Estimates for ideal, clean interfaces

Compound  Method  Remark  Result
Pd2B(101) (Pnnm) covered by LaCu2(0001) (P6/mmm)  ML-estimated r2SCAN+rVV10  -  work of separation (WoS) 2.93 J m-2
Fm-3m AgCl(100) on R-3m RbLaO2(10-14)  ML-estimated r2SCAN+rVV10  -  work of separation (WoS) 0.86 J m-2
technetium(0001) (P63/mmc) covered by lithium(111) (Im-3m)  ML-estimated r2SCAN+rVV10  -  work of separation (WoS) 2.2 J m-2
Sr2Sn(100) (Pnma) covered by indium phosphate (011) (Cmcm)  ML-estimated r2SCAN+rVV10  -  work of separation (WoS) 1.85 J m-2
Im-3m Mo(110) on R-3c TeO3(01-12)  ML-estimated r2SCAN+rVV10  this method failed a lab check: work of separation  work of separation (WoS) 6.79 J m-2
Cmcm NiB(010) on P63/mmc MoTe2(0001)  ML-estimated r2SCAN+rVV10  this method failed a lab check: work of separation  work of separation (WoS) 0.97 J m-2
rubidium selenide (110) (Fm-3m) covered by thorium monophosphide (100) (Fm-3m)  ML-estimated r2SCAN+rVV10  this method failed a lab check: work of separation  work of separation (WoS) 0.57 J m-2
Pd(111) on CaTiO3(100) (orthorhombic perovskite structure)  ML-estimated r2SCAN+rVV10  this method failed a lab check: a work of adhesion's change between two substrates  interfacial cleavage energy 1.08 J m-2
strontium(111) deposited on alumina(100) (β-gallia type)  ML-estimated r2SCAN+rVV10  this method failed a lab check: a work of adhesion's change between two substrates  interfacial cleavage energy 0.42 J m-2
trinickel boride (010) (Pnma) covered by dirhodium phosphide (111) (Fm-3m)  ML-estimated r2SCAN+rVV10  -  work of separation (WoS) 3.77 J m-2
P4/mmm Ba2Nb5O9(001) on Cmcm CaTi2O4(021)  ML-estimated r2SCAN+rVV10  -  work of separation (WoS) 2.18 J m-2
MnPd(110) (P4/mmm) covered by zirconium disilicide (021) (Cmcm)  ML-estimated r2SCAN+rVV10  -  work of separation (WoS) 3.12 J m-2
titanium monoboride (101) (Pnma) covered by vanadium dihydride (111) (Fm-3m)  ML-estimated r2SCAN+rVV10  -  work of separation (WoS) 3.49 J m-2
rubidium hexachloroplatinate (110) (Fm-3m) covered by diplatinum silicide (112) (I4/mmm)  ML-estimated r2SCAN+rVV10  this method failed a lab check: work of separation  work of separation (WoS) 0.55 J m-2
P63/mmc Hf2S(10-12) on Pm-3m HfRu(110)  ML-estimated r2SCAN+rVV10  -  work of separation (WoS) 3.76 J m-2
4H silicon carbide (0001)A covered by chromium(III) chloride (0001) (R-3)  ML-estimated r2SCAN+rVV10  -  work of separation (WoS) 0.54 J m-2
Cr5B3(101) (I4/mcm) covered by platinum(111) (Fm-3m)  ML-estimated r2SCAN+rVV10  -  work of separation (WoS) 5.34 J m-2
potassium nickel trifluoride (100) (Pm-3m) covered by LaRh(010) (Cmcm)  ML-estimated r2SCAN+rVV10  this method failed a lab check: work of separation  work of separation (WoS) 1.69 J m-2
I-43d Y2C3(110) on F-43m AlAs(110)  ML-estimated r2SCAN+rVV10  this method failed a lab check: work of separation  work of separation (WoS) 1.71 J m-2
vanadium(110) deposited on indium oxide (110) (bixbyite type)  ML-estimated r2SCAN+rVV10  this method failed a lab check: a work of adhesion's change between two substrates  interfacial cleavage energy 4.13 J m-2
Y3TaO7(110) (C2221) covered by vanadium phosphide (10-10) (P63/mmc)  ML-estimated r2SCAN+rVV10  this method failed a lab check: work of separation  work of separation (WoS) 1.23 J m-2
barium metaniobate (010) (C2221) covered by vanadium aluminum carbide (0001) (P63/mmc)  ML-estimated r2SCAN+rVV10  this method failed a lab check: work of separation  work of separation (WoS) 2.13 J m-2
cobalt(111) (Fm-3m) covered by YAg(111) (Pm-3m)  ML-estimated r2SCAN+rVV10  -  work of separation (WoS) 2.85 J m-2
SrMg(110) (Pm-3m) covered by YAg(100) (Pm-3m)  ML-estimated r2SCAN+rVV10  -  work of separation (WoS) 1.72 J m-2